Estimated by a model fitted to DFT

Formula, Symmetry, Case, Functional, Result
diamond cubic Si, Fd-3m, Pt on Si's site next to interstitial Co, surrogate HSE06, binding energy (positive if they attract) (Pt_Si(-1) + Co_i(+1) → Pt_Si–Co_i(0)) 0.99 eV
HfO2, Pca21, Fe occupying one Hf site and an interstitial K atom on neighbouring sites, ML-estimated HSE06, pair binding energy at total charge +1 0.42 eV
bulk 2H-WSe2, -, Cd in place of one W atom paired with substitutional Si on the Se sublattice, surrogate HSE06, complex binding energy with E_F at mid-gap 0.59 eV
rhombohedral LaAlO3, -, In substituting for La next to Ta occupying one Al site, ML-estimated HSE06, binding energy (positive if they attract) (In_La(0) + Ta_Al(0) → In_La–Ta_Al(0)) 0.34 eV
4H-SiC, -, nearest-neighbor pair of a P atom occupying a C site and Na substituting for Si, ML-estimated HSE06, charge-neutral pair binding energy 3.28 eV
cubic CeO2, -, N interstitial immediately neighbouring the Mn interstitial, estimated HSE06, E_B (neutral) 1.73 eV
wurtzite GaN, P63mc, nearest-neighbor pair of a Ga_i interstitial and a Ga atom at an interstitial site, ML-HSE06, binding energy for Ga_i(+1) + Ga_i(+1) + e⁻ → Ga_i–Ga_i(+1) 1 eV
β-Si3N4, -, C on N's site next to interstitial Na, ML-estimated HSE06, pair binding energy for a Fermi level at the valence band's top -0.63 eV
CaF2, Fm-3m, nearest-neighbor pair of Ge replacing a Ca atom and Al at a Ca site, ML-HSE06, fixed-charge binding energy for Al_Ca(+1) + Ge_Ca(+2) → Al_Ca–Ge_Ca(+3) -0.04 eV
bixbyite In2O3, -, single Sn atom replacing In next to interstitial Cu, ML-HSE06, stabilization energy of the pair in Sn_In(+1) + Cu_i(+1) → Sn_In–Cu_i(+2) -0.3 eV
monoclinic ZrO2, -, Cl_O-Re_Zr pair, ML-estimated HSE06, energy gain upon Cl_O(0) + Re_Zr(-2) → Cl_O–Re_Zr(-2) 1.26 eV
α-quartz SiO2, -, As on O's site next to C on O's site, estimated HSE06, Fermi-level-dependent binding energy at mid-gap 2.96 eV
B1 MgO, -, Ni atom at an interstitial site beside Al substituting for Mg, estimated HSE06, neutral complex dissociation energy 0.46 eV
anatase TiO2, -, nearest-neighbor pair of a Li_Ti substitution and a lithium atom occupying a titanium site, surrogate HSE06, neutral binding energy 1.22 eV
h-BN, P63/mmc, Ga-on-B substitution as a nearest neighbour of substitutional O on the N site, ML-HSE06, binding energy (positive if they attract) (Ga_B(-1) + O_N(0) → Ga_B–O_N(-1)) 3.86 eV
zinc-blende ZnSe, -, Cl_Se substitution beside carbon at a selenium site, ML-HSE06, fixed-charge binding energy for C_Se(-1) + Cl_Se(+1) → C_Se–Cl_Se(0) 0.54 eV
wurtzite AlN, P63mc, Ca_Al-In_Al complex, estimated HSE06, binding energy at E_F = mid-gap -0.1 eV
zinc-blende SiGe, -, "Pt replacing a Ge atom beside a B_Si substitution, an ordered alloy", surrogate HSE06, binding energy associated with B_Si(-1) + Pt_Ge(0) → B_Si–Pt_Ge(-1) 0.16 eV
sinoite (Si2N2O), -, Nb_Si-N_i complex, ML-predicted HSE06, binding energy with pair and constituents neutral 2.38 eV
rutile SnO2, -, nearest-neighbour pair of the In_Sn substitutional defect and P substituting for Sn, ML-estimated HSE06, binding energy at E_F = mid-gap 0.68 eV
zinc-blende GaAs, -, nearest-neighbor pair of Mn on the Ga site and Cu in place of one Ga atom, estimated HSE06, binding energy (attraction positive) for Cu_Ga(-1) + Mn_Ga(0) → Cu_Ga–Mn_Ga(-1) 0.25 eV
"crystalline InGaZnO4, with Ga and Zn ordered in rows", -, Li occupying one Zn site and Mn occupying one Zn site on neighbouring sites, ML-estimated HSE06, Fermi-level-dependent binding energy at the valence band's top 0.37 eV
"In0.5Ga0.5As, with In and Ga in alternate (001) planes (the real alloy is mostly random)", -, Sn in place of one In atom beside a Se_As substitution, ML-HSE06, energy gain upon Se_As(+1) + Sn_In(+1) + 2 e⁻ → Se_As–Sn_In(0) -0.32 eV
zinc-blende GaP, -, Fe_Ga-Ni_i complex, ML-HSE06, "complex binding energy, Fe_Ga(0) + Ni_i(+1) → Fe_Ga–Ni_i(+1) 0.59 eV"